These calculated values have been blurred a little, so none is exact.

The table lists the approximate r2SCAN (VASP, relaxed) E_seg relative to the bulk for the Ga impurity occupying the Si site with 1 Ge and 3 Si neighbours on the film side of the interface between Si0.5Ge0.5 and amorphous Ti0.50(Si,Ge)0.50 (site 1, sample 7) as 0.2 eV.
The E_seg relative to the bulk obtained with approximate r2SCAN (VASP, relaxed) for As substituting for Si on the film side of the interface between Si and amorphous Ti0.50Si0.50 (sample 8, site 13, coordinated by 6 Ti and 1 Si) is -0.71 eV.
Our approximate HSE06+SOC estimate of the E_seg relative to the bulk for Ga substituting for Si on the film side of the interface between Si and amorphous Ti0.50Si0.50 (sample 15, site 4, coordinated by 6 Ti and 2 Si) is about -0.9 eV.
This section concerns C in a film-side void at the a-Ti0.50Si0.50/Si interface (sample 4, site 2, neighbors: 1 Ti), whose E_seg relative to the bulk in approximate HSE06+SOC is about -0.9 eV.
The table lists the approximate r2SCAN (Ansatz, on VASP's structure, k points: 4) E_seg relative to the bulk for a-Pt0.50Si0.50/Si interface model 1 with Se_Si in plane 1 (site 1, 4 Si in the first shell) as about -1.60 eV.
For a-Hf0.50Si0.50/Si interface model 3 with B_Si in plane 3 (site 1, 4 Si in the first shell), the E_seg relative to the bulk at the approximate r2SCAN (VASP, relaxed, spin orbit: False) level of theory is about -1.30 eV.
The approximate r2SCAN (Ansatz, on VASP's structure, k points: 4, spin orbit: False) result for the E_seg relative to the bulk of a-Hf0.50Si0.50/Si interface model 1 with B_Si in plane 3 (site 2, 4 Si in the first shell) is about -0.65 eV.
Question: For In for Si in plane 2 (site 3, with 4 Si as neighbours) at a contact of amorphous Ti0.33Si0.67 on Si, sample 4, what is the E_seg relative to the bulk in approximate r2SCAN (VASP, relaxed, spin orbit: False)? Answer: about -0.74 eV.
For a-Ti0.50Si0.50/Si interface model 5 with B_Si in plane 4 (site 1, 4 Si in the first shell), we find the approximate r2SCAN (Ansatz, on VASP's structure, k points: 4) E_seg relative to the bulk to be -1.05 eV.
Note that the approximate r2SCAN (Ansatz, unrelaxed) E_seg relative to the bulk for In for Si in plane 1 (site 2, with 1 Ti, 1 Ge and 3 Si as neighbours) at a contact of amorphous Ti0.50(Si,Ge)0.50 on Si0.5Ge0.5, wide sample 9 is about -0.9 eV.
Q: What is the approximate HSE06+SOC E_seg relative to the bulk for interstitial As in the amorphous film of an a-Ti0.50Si0.50/Si contact (site 1, 4 Ti and 3 Si neighbors, sample 23)? A: about -1.49 eV.
Note on a-Co0.50Si0.50/Si interface model 1 with Al_Si in plane 4 (site 1, 4 Si in the first shell): E_seg relative to the bulk with approximate HSE06+SOC is about -0.7 eV.
For Sb for Si in plane 4 (site 1, with 1 Ge and 3 Si as neighbours) at a contact of amorphous Ti0.50(Si,Ge)0.50 on Si0.5Ge0.5, sample 3, we find the approximate r2SCAN (VASP, relaxed) E_seg relative to the bulk to be about -0.32 eV.
With approximate HSE06 (Ansatz, unrelaxed, k points: 2), the E_seg relative to the bulk for the Ga dopant occupying Si site 4 in plane 2 of an amorphous Co0.50Si0.50 contact to Si (2 Co and 3 Si nearest neighbors, sample 1) is -1.09 eV.
Using approximate r2SCAN (VASP, unrelaxed, k points: 4, spin orbit: False), we find that the E_seg relative to the bulk for Sn for Si in plane 4 (site 3, with 4 Si as neighbours) at a contact of amorphous Ni0.50Si0.50 on Si, sample 4 is about -0.07 eV.
The approximate r2SCAN (VASP, relaxed, k points: 4) functional places the E_seg relative to the bulk for a-Ti0.33Si0.67/Si interface model 2 with P_Si in plane 3 (site 1, 4 Si in the first shell) at -0.73 eV.
The approximate r2SCAN (VASP, relaxed, spin orbit: False) data give the E_seg relative to the bulk for a-Ti0.50Si0.50/Si interface model 9 with In_Si in plane 3 (site 2, 4 Si in the first shell) as about -0.92 eV.
